All results below come from a machine-learned surrogate that estimates what the named method would give; none is a calculation or measurement. Some random noise has been added.

Method: surrogate HSE06; property: interstitial-to-cluster binding energy; structure: the oxygen interstitial added to a single Sb2V defect in diamond-cubic Ge (remark: all defects neutral); value: 1.61 eV.
Note that the surrogate HSE06 binding energy (positive if they attract) (between neutral defects) for a defect pair of Ag at the Ge position and Mg at the Ge position in zinc-blende SiGe (an ordered alloy) is 0.56 eV.
The surrogate r²SCAN+rVV10 prediction for the work of separation after relaxation of the Ru(0001)/rhombohedral perovskite-type LaAlO₃(101̄0) junction incorporating an amount of manganese equivalent to 0.17 ML (remark: this method failed a lab check: a work of adhesion's change between two substrates) is 1.8 J/m².
The surrogate r²SCAN relaxed film-substrate work of separation for an overlayer of Ir(111) on rock salt-type TiN(110) with hydrogen at an areal density of 12.7 nm^-2 at the buried interface (remark: not checked against measurements) is 1.4 J/m².
The surrogate HSE06 prediction for the binding energy of the complex (neutral defects, > 0 is attractive) of the Mn_i-Ru_Mo associate in molybdenite (MoS2) (P63/mmc) is 1.46 eV.
Estimated vacancy-dopant cluster binding energy (amount by which the neutral cluster lies below all its isolated neutral parts) for a dopant-vacancy complex of composition SB2V in diamond cubic Si (surrogate HSE06): about 4.18 eV.
The table lists the surrogate HSE06 binding energy (positive if they attract) (between neutral defects) for the complex formed by cobalt at a substitutional site and antimony at a substitutional site (Co_Si–Sb_Si) in diamond cubic silicon as 1.9 eV.
The entry for Pd(111) in contact with HfO₂(210) (polar orthorhombic hafnia type) across an interface containing 3/4 ML of oxygen (remark: this method failed a lab check: a work of adhesion's change between two substrates) records the surrogate r²SCAN+rVV10 work of separation as 1.0 J/m².
When a single selenium atom replacing Si located at the SiGe(001)/NiGa boundary (remark: an idealized interface) is treated with surrogate r²SCAN, the segregation energy (minimum dopant energy over interface sites minus its energy within the semiconductor) is -1.8 eV.
Within surrogate HSE06, the defect-pair binding energy (all species neutral, positive for attraction) for monolayer MoS₂ containing a single silver adatom and a single manganese atom replacing Mo as nearest neighbours comes to 1.73 eV.
The segregation energy per atom (most stable interface position minus a position inside the semiconductor) for the VGe₂/Si(001) heterointerface hosting interstitial silver (remark: an idealized interface), according to surrogate r²SCAN, is about -2.4 eV.
Checked the surrogate r²SCAN+rVV10 relaxed work of adhesion for a layer of Pd(111) on a substrate of CrB-type VB(111) with 2.9e14 atoms/cm² of sulfur sandwiched between them (remark: this method has passed no lab check, and failed one on pairs that react) and got about 2.84 J/m².
